Surrogate-model predictions

estimated r²SCAN+rVV10 predicts that V₂C(010) (Pbcn)/Pt(111) (Fm-3m) has a work of separation of 5.19 J/m². estimated r²SCAN+rVV10 predicts that R-3c LaAlO3(01-12) on Fdd2 Ag2O3(010) has a work of separation of 2.11 J/m². estimated r²SCAN+rVV10 predicts that Cmcm FeAl6(100) on P42/nmc HfO2(100) (remark: this method failed a lab check: work of separation) has a work of separation of 1.96 J/m². estimated r²SCAN+rVV10 predicts that Pt₂Si(100) (I4/mmm)/BaMoO₃(110) (Pm-3m) has a work of separation of 1.45 J/m². estimated r²SCAN+rVV10 predicts that Pd(111) on BeO(11−20) (wurtzite structure) (remark: this method failed a lab check: a work of adhesion's change between two substrates) has a work of separation of 0.95 J/m². estimated r²SCAN+rVV10 predicts that Ta(111) (Im-3m)/Nb₆C₅(110) (C2/m) has a work of separation of 5.37 J/m². estimated r²SCAN+rVV10 predicts that the LaPO₄(001)–Mg(0001) interface (remark: this method failed a lab check: a work of adhesion's change between two substrates) has a work of separation of 0.65 J/m². estimated r²SCAN+rVV10 predicts that PbBrF(001) (P4/nmm)/Ca₂Ge(100) (Pnma) has a work of separation of 0.43 J/m². estimated r²SCAN+rVV10 gives Fm-3m YSb(100) on P-1 HfZrO4(110) [baddeleyite (110)] (remark: this method failed a lab check: work of separation) a work of separation of 0.95 J/m². estimated r²SCAN+rVV10 gives P-6m2 WC(10-11) on Pm-3m NbO(100) a work of separation of 4.4 J/m². estimated r²SCAN+rVV10 gives YZn(100) (Pm-3m)/Ta₃B₂(111) (P4/mbm) a work of separation of 3.55 J/m². estimated r²SCAN+rVV10 predicts that CuInS₂(110) (I-42d)/ZrSe₃(001) (P2₁/m) has a work of separation of 0.43 J/m². estimated r²SCAN+rVV10 gives Ho(10-10) (P6₃/mmc)/BaTiO₃(100) (Amm2) (remark: this method failed a lab check: work of separation) a work of separation of 2.91 J/m². estimated r²SCAN+rVV10 gives Co₂MnSn(111) (Fm-3m)/YI₃(0001) (R-3) (remark: this method failed a lab check: work of separation) a work of separation of 0.74 J/m². estimated r²SCAN+rVV10 predicts that Nb₃Si(100) (P4₂/n)/Rb₂PtC₂(10-10) (P-3m1) (remark: this method failed a lab check: work of separation) has a work of separation of 0.97 J/m². estimated r²SCAN+rVV10 predicts that Mo₃B₂(110) (P4/mbm)/RuB₂(100) (Pmmn) has a work of separation of 5.09 J/m². estimated r²SCAN+rVV10 gives CdSiAs₂(101) (I-42d)/ZnTe(100) (F-43m) a work of separation of 0.53 J/m². estimated r²SCAN+rVV10 gives VIr₃(100) (Pm-3m)/Cu₂CdSnS₄(001) (I-42m) (remark: this method failed a lab check: work of separation) a work of separation of 2.98 J/m². estimated r²SCAN+rVV10 predicts that Au(111) (Fm-3m)/CsCuO(110) (Cmcm) (remark: this method failed a lab check: work of separation) has a work of separation of 0.53 J/m². estimated r²SCAN+rVV10 gives P-3m1 BaMg2Sb2(10-11) on R3c BiFeO3(11-20) a work of separation of 1.3 J/m². estimated r²SCAN+rVV10 gives Pm-3m SrHg(110) on P212121 BaSiO3(001) (remark: this method failed a lab check: work of separation) a work of separation of 0.93 J/m². estimated r²SCAN+rVV10 gives CsBr(110) (Pm-3m)/KAuO₂(010) (Pmmm) a work of separation of 0.27 J/m². estimated r²SCAN+rVV10 gives YGe(001) (Cmcm)/Ta₂Te₃(20-1) (C2/m) a work of separation of 0.88 J/m². estimated r²SCAN+rVV10 predicts that P4/mbm Hf3Si2(110) on C2/m Nb2Se(001) has a work of separation of 2.54 J/m². estimated r²SCAN+rVV10 gives Cmcm Sr2Ta2O7(010) on Fm-3m NaCl(110) a work of separation of 0.67 J/m². estimated r²SCAN+rVV10 predicts that Nb(110) (Im-3m)/SrSnO₃(001) (Pnma) (remark: this method failed a lab check: work of separation) has a work of separation of 3.89 J/m². estimated r²SCAN+rVV10 predicts that NbSi₂(0001) (P6₂22)/SrCaGe(001) (Pnma) (remark: this method failed a lab check: work of separation) has a work of separation of 1.6 J/m². estimated r²SCAN+rVV10 predicts that Fm-3m Pt(111) on Fm-3m BaSe(100) (remark: this method failed a lab check: work of separation) has a work of separation of 1.42 J/m². estimated r²SCAN+rVV10 predicts that MoO₂(101) (P4₂/mnm)/SrCO₃(100) (Pnma) (remark: this method failed a lab check: work of separation) has a work of separation of 1.31 J/m². estimated r²SCAN+rVV10 predicts that MgWO₄(010) (P2/c)/RbCl(110) (Fm-3m) has a work of separation of 0.39 J/m². estimated r²SCAN+rVV10 predicts that Pm-3n W(100) on P-3m1 Hf2N2S(01-11) (remark: this method failed a lab check: work of separation) has a work of separation of 2.95 J/m². estimated r²SCAN+rVV10 gives UO₃(110) (Pm-3m)/NaCl(100) (Fm-3m) a work of separation of 0.28 J/m².